formula; space group; method; K0 [GPa]
Ca1 N2 Y1; Amm2, no. 38; ML-r2SCAN; 104
Ag5 Ba1 In7; Imm2, no. 44; ML-r2SCAN; 61
SrBeZn3Te5; P213; ML-r2SCAN+rVV10; 42.3
As1 Co1 Fe4 Rh6 Si4; Pm, no. 6; ML-r2SCAN; 208
Nb2VO4; Pnnm; ML-r2SCAN+U; 187
Tl3Y2PuSe6; C2/m; ML-r2SCAN+rVV10; 41.9
Bi1 La2 N1; R3̄m, no. 166; ML-r2SCAN+rVV10; 73
Cu1 Ru2 Sc3; Cmmm, no. 65; ML-r2SCAN; 130